Note: every value here is a machine-learned estimate of the named method's result; none was calculated or measured. Some random noise has been added.

The ML-HSE06 value of the E_bind for neutral pair from neutral constituents (positive if bound) for a substitutional vanadium impurity at the silicon site paired with a zinc interstitial defect in zinc-blende Si0.5Ge0.5 (modeled as an ordered alloy) is 2.9 eV.
In the case of the rhenium-copper pair (Re_Mo–Cu_i) in molybdenite (MoS2) (P63/mmc), the binding energy E_b for neutral pair from neutral constituents (positive means attraction) from ML-HSE06 is 0.75 eV.
Here the segregation energy (dopant energy at the best interface site minus that inside the semiconductor) for the Lu/Si(100) interface with boron occupying one Si site (remark: an idealized interface) is given by ML-r2SCAN as -1.0 eV.
We consider O on Si's site next to interstitial Hf in diamond cubic Si (Fd-3m), for which the ML-HSE06 binding energy (positive if they attract) (between neutral defects) is 2.8 eV.
Q: What is the ML-HSE06 pair stabilization energy (energy saved by combining two neutral defects into a neutral complex) for the first-neighbour pair formed by the fluorine adatom and the carbon-on-Se substitution in ML MoSe<sub>2</sub>? A: 2.63 eV.
Note on the complex formed when tantalum at an interstitial site joins a cluster of two C substituted next to a vacancy in Si-I (remark: all defects neutral): interstitial trapping energy with ML-HSE06 is 4.5 eV.
The short answer is that the ML-HSE06 pairing energy for neutral defects (positive if bound) for Hf on Zn's site next to interstitial Co in ZnTe (F-43m) is 2.25 eV.
The entry for the Ba(110)/MgO(001) (rock salt structure) stack with 0.83 ML of aluminum between the layers (remark: not checked against measurements) records the ML-r2SCAN work of separation (relaxed, with the impurity staying on whichever surface gives the lower energy) as 0.1 J m-2.
ML-HSE06 puts the pair binding energy (positive means attraction) for neutral defects for a vacancy of O next to a vacancy of Sc in cubic Sc2O3 (Ia-3) at about 6.35 eV.
System: an Ag–Zn defect pair (Ag_{W}–Zn_{W}) in 2H-tungsten(IV) selenide; functional: ML-HSE06; binding energy (positive if they attract) (between neutral defects): 1.08 eV.
Density functional theory with ML-r2SCAN puts the segregation energy (negative when the best interface site is more stable than a site inside the semiconductor) for a single tin atom replacing Si at the plane of contact between WGe<sub>2</sub> and Si(111) (remark: an idealized interface) at -0.49 eV.
Turning to selenium at a site normally held by Si at the interface of Si(100) with an overlayer of HfB<sub>2</sub> (AlB2 type) (remark: an idealized interface), the ML-r2SCAN bulk-to-interface transfer energy (dopant energy at the best interface site minus that in the semiconductor) amounts to about -2.6 eV.
In this work, the binding energy (positive if they attract) (between neutral defects) for Co on Sn's site next to Mo on Sn's site in rutile SnO2 (P42/mnm) at the ML-HSE06 level is 0.9 eV.
